Estimates for ideal, clean interfaces

With estimated r2SCAN+rVV10, we obtain for Fm-3m LaSb(100) on Fm-3m CoSi2(111) an interface separation energy of 1.6 J m⁻². With estimated r2SCAN+rVV10, we obtain for TaSe3(001) on Ca3BiN(110) (remark: this method failed a lab check: work of separation) an interface separation energy of 1.11 J m⁻². With estimated r2SCAN+rVV10, we obtain for Sc(0001) on TiN(001) (rock salt structure) (remark: this method has passed no lab check, and failed one on pairs that react) a work of interfacial separation per unit area of 2.58 J m⁻². With estimated r2SCAN+rVV10, we obtain for ScAs(100) on YCuS2(100) (remark: this method failed a lab check: work of separation) an interface separation energy of 0.82 J m⁻². With estimated r2SCAN+rVV10, we obtain for Rh(111) in contact with LaPO4(001) (remark: this method failed a lab check: a work of adhesion's change between two substrates) a work of interfacial separation per unit area of 0.94 J m⁻². Calculations on Ti3Se4(10-10) on PrH2(110) with estimated r2SCAN+rVV10 yield an interface separation energy of 1.42 J m⁻². Calculations on K(110) on TmTl(100) with estimated r2SCAN+rVV10 yield an interface separation energy of 0.97 J m⁻². With estimated r2SCAN+rVV10, we obtain for I41/a SrZnF4(001) on Pm-3m KMgH3(100) an interface separation energy of 0.58 J m⁻². Calculations on Hf(0001) on cubic ZnS(100) with estimated r2SCAN+rVV10 (remark: this method failed a lab check: work of separation) yield an interface separation energy of 2.66 J m⁻². With estimated r2SCAN+rVV10, we obtain for SrTl(110) on α-W(111) an interface separation energy of 2.35 J m⁻².